MgMo2O4 (Fd-3m) by ML-r²SCAN+U and HSE06 → static dielectric constant 9.1
Th4AgMn intermetallic (I422) by ML-r2SCAN meta-GGA → bulk modulus 66 GPa
amorphous N66Ta34 by ML-r2SCAN meta-GGA (remark: a learned potential made the glass; the modulus is about 15% above a fully relaxed glass's) → Young's modulus 158 GPa
As4Be2GeSn (I-4), antimony substitutional on tin (Sb_Sn) by ML-r²SCAN with HSE06 band edges (remark: further charges may be stable) → transition level above valence band (+1/0) 1.00 eV
yttrium aluminum selenide Y3AlSe2 (C2/m) by ML-r2SCAN meta-GGA → bulk modulus 66 GPa
strontium bismuth rhodium oxide Sr2BiRhO6 (C2/m) by ML-r2SCAN meta-GGA → electron effective mass 1.00 m_e
Co3Cu3Hf5In3Nb6 (P3) by ML-r2SCAN meta-GGA → bulk modulus 148 GPa
barium gadolinium iridium oxide Ba3GdIrO6 (R-3c) by ML-r2SCAN meta-GGA → shear modulus 53 GPa
interface of InGaAs (81.25% In) with Al0.875Ga0.125P0.4375Sb0.5625 on a (001) InP substrate by ML-HSE06+SOC (remark: this method failed a lab check) → hole barrier from the first layer into the second 0.10 eV
Y solute in Ir at 500 K by ML-r2SCAN meta-GGA → free energy of segregation to grain boundaries -1.49 eV
amorphous ErPrO3 on 4H-SiC by ML-r²SCAN with hybrid band edges (remark: a learned potential made the glass; this method failed a lab check; 4f levels left out) → electron barrier -0.14 eV
MnIr(110)/CoSi(100) by ML-r²SCAN+rVV10 (remark: this method failed a lab check) → work of separation 4.21 J/m²
YPt2(110)/NaYS2(10-14) stack, lattice match 2 by ML-r²SCAN+rVV10 with HSE06 band edges (remark: this method failed a lab check) → electron barrier 0.70 eV
hafnium titanium tin carbide HfTiSnC (P-6m2), (21-31)-oriented surface by ML-r2SCAN meta-GGA → surface energy 1.86 J/m2
calcium scandium aluminum oxide Ca2Sc6AlO5 (I4/mmm) by ML-r2SCAN meta-GGA → mean linear thermal expansion at 300 K 10.8 ppm/K
spinel-type MgGa2O4(001)–CuZn(110) interface by ML-r²SCAN+rVV10 (remark: this method failed a lab check) → work of separation 0.70 J/m²
cesium samarium zinc telluride CsSmZnTe3 (Cmcm) by ML-HSE06 hybrid DFT (remark: 4f levels left out) → predicted band gap 2.02 eV
C10CaNiPt2Sc6 (Cmce) by ML-r2SCAN meta-GGA → predicted band gap 0.00 eV
Hf (P63/mmc), Au as a dilute alloying solute by ML-r2SCAN meta-GGA → heat of solution from its element -0.46 eV
BaY6ThON7 (P4/mmm) by ML-r²SCAN+rVV10 → shear modulus 100 GPa
Ca2VO4F (P21/c) by ML-HSE06 hybrid DFT → predicted band gap 5.49 eV
BMnO5Y (C2/c), (10-1)-oriented surface by ML-r2SCAN meta-GGA → ionization potential 6.34 eV
CaZn2Te3 (Cc) by ML-r²SCAN+rVV10 → electron effective mass 0.29 m_e
β-NaFeO2-type LiGaO2(010)–CoAl(110) interface by ML-r²SCAN+rVV10 with HSE06 band edges → electron barrier 1.30 eV